Surrogate-model predictions (not simulated directly):

barium palladium oxide Ba2Pd3O8 (R-3m) by ML-r2SCAN → static εr 12
Mo5Si3/GaN (0001) Schottky contact by ML-r2SCAN with HSE06 band edges (remark: this method failed a lab check) → n-type barrier height 1.0 eV
Fm-3m PbTe (110) covered by Fd-3m C (111) by ML-r2SCAN+rVV10 with HSE06 band edges → valence band offset ΔEv (positive if lower in the substrate) -0.8 eV
amorphous SiO2/HfO2 stack with an oxide layer whose cations are 75% phosphorus and 25% europium by ML-r2SCAN (remark: a learned potential made the glass; this method failed a lab check; the HfO2 is largely crystalline) → shift in threshold voltage -0.47 V
amorphous Si0.5Sm0.5O1.27N0.32 on monolayer MoTe2 by ML-r2SCAN with hybrid band edges (remark: a learned potential made the glass; this method failed a lab check; 4f levels left out) → conduction band offset (insulator minus the semiconductor) 2.3 eV
calcium iridium telluride Ca6IrTe2 (P-62m), (0001)-oriented surface by ML-r2SCAN → work function Φ 2.7 eV
(010) ordered Sr0.75Ca0.25CuO2 surface (Pmmm), from the bulk band edges by ML-r2SCAN → VBM depth below vacuum 5.2 eV
Y2Mg2PdAgBi4 (R3m) by ML-HSE06+D3 → predicted E_gap 0.0 eV
NiAl on InAlP2(110) by ML-r2SCAN → interfacial energy γ 1.2 J m⁻²
In2SiTe (I-42d), (001) surface by ML-r2SCAN+rVV10 → surface energy 0.8 J m⁻²
Ba2CuO2ICl (I4mm) by ML-r2SCAN+rVV10 → electron effective mass m* 1.0 m₀
monolayer BiOCl on PdBi2 by ML-r2SCAN+rVV10 → work of adhesion W_adh for rigid separation 0.3 J m⁻²
Pm-3m ScAl3(100) on Pm-3m ScCu3(100) by ML-r2SCAN+rVV10 (remark: this method failed a lab check) → ideal work of separation 3.2 J m⁻²
Pbcn CaNb2O6(100) on F-43m GaAs(100), fit 2 by ML-r2SCAN+rVV10 with HSE06 band edges → valence band offset ΔEv (positive if lower in the substrate) -3.8 eV
amorphous Al52Mg42Sc6 oxide by ML-HSE06 (remark: a learned potential made the glass) → predicted bandgap with tail states 4.9 eV
ML WSe2/Sc (10-10) by ML-r2SCAN+rVV10 with HSE06 band edges (remark: this method failed a lab check) → n-type barrier height 0.8 eV